Output of a DFT surrogate for possibly hypothetical materials (not first-principles results).

Compound, Space group, Method, Result
MgSiSr, "Pnma, #62", ML-HSE06 hybrid DFT, electronic dielectric constant 15.7
SnGe2O4, C2/c, ML-r²SCAN and r²SCAN+rVV10, electronic dielectric constant 4.70
HgZnSi2As3P, P1, "ML-HSE06, on the structure from r²SCANh", ε∞ (HSE06) 11.1
Ba₈F₅ScTe₇, "Cmcm, #63", ML-HSE06 hybrid DFT, electronic dielectric constant 4.97
Cu₆S₈TaV, "P4̄m2, #115", ML-HSE06 hybrid DFT, electronic dielectric constant 5.55
lutetium disilicate, "P2₁/c, #14", ML-HSE06 hybrid DFT, electronic dielectric constant 2.99
LuO₂Rb, "P6₃/mmc, #194", ML-r2SCAN meta-GGA, electronic dielectric constant 3.56
H₄I₅NSb₄, "P4̄, #81", ML-r2SCAN meta-GGA, high-frequency dielectric constant ε∞ (r2SCAN) 7.88
MoO₆Te, "P2₁/c, #14", ML-r2SCAN meta-GGA, high-frequency dielectric constant ε∞ (r2SCAN) 5.66
La6AlGaNi2Se14, P63, ML-HSE06 hybrid DFT, electronic dielectric constant 7.27
Cl₃I₂Ta, "P31m, #157", ML-HSE06 hybrid DFT, electronic dielectric constant 4.21
Dy₂Se₂Te, "Immm, #71", ML-HSE06 hybrid DFT, electronic dielectric constant 6.56
LaNa₄Pb₈Sb₃Se₁₆, "P2₁/m, #11", ML-r2SCAN meta-GGA, high-frequency dielectric constant ε∞ (r2SCAN) 12.3
Sr13Mn8O30, P-1, ML-HSE06 hybrid DFT, electronic dielectric constant 5.06
lead(IV) fluoride, "P2₁/c, #14", ML-r2SCAN meta-GGA, high-frequency dielectric constant ε∞ (r2SCAN) 2.94
Ba₅Ni₄O₂₁Y₈, "P1̄, #2", "ML-HSE06, on the structure from r²SCAN+U", electronic dielectric constant 4.03
LiO₁₀V₄, "P1, #1", ML-HSE06 hybrid DFT, electronic dielectric constant 4.58
AlBaGaS₄, "P4/nbm, #125", ML-r²SCAN and HSE06, electronic dielectric constant 4.28
F₁₅NSn₃Sr, "Cc, #9", ML-HSE06 hybrid DFT, electronic dielectric constant 2.03
Cl₂Cs₅PS₄, "Amm2, #38", ML-HSE06 hybrid DFT, electronic dielectric constant 2.83
Al₃PSe₃, "Cm, #8", ML-r²SCAN and r²SCAN+rVV10, electronic dielectric constant 5.99
AlIn₃S₆, "R3, #146", ML-r2SCAN meta-GGA, high-frequency dielectric constant ε∞ (r2SCAN) 7.40
V6Ga4B10O25, P21, ML-r²SCAN+U and HSE06, electronic dielectric constant 3.78
ReTcTe4, P-1, ML-r2SCAN meta-GGA, electronic dielectric constant 16.0
O₇Pb₂Rb₂Ti₂, "P3̄, #147", ML-r2SCAN meta-GGA, high-frequency dielectric constant ε∞ (r2SCAN) 3.60
CuO₅Zr₂, "P2₁2₁2₁, #19", ML-HSE06 hybrid DFT, electronic dielectric constant 4.50
Ag2LiTaS4, P-42m, ML-r²SCAN and r²SCAN+rVV10, electronic dielectric constant 4.10
GePdSe₃, "C2/m, #12", ML-r2SCAN meta-GGA, high-frequency dielectric constant ε∞ (r2SCAN) 8.7
AgCa₂S₄Sc, "P2/m, #10", ML-r2SCAN meta-GGA, electronic dielectric constant 6.35
B₆Ba₄Ca₃S₁₂Se₆Sn₂, "P1̄, #2", ML-HSE06 hybrid DFT, electronic dielectric constant 5.08
C₄K₃N₄O₂Tc, "P1̄, #2", ML-r2SCAN meta-GGA, electronic dielectric constant 2.55
SrHI2, C2/m, ML-r2SCAN meta-GGA, high-frequency dielectric constant ε∞ (r2SCAN) 3.23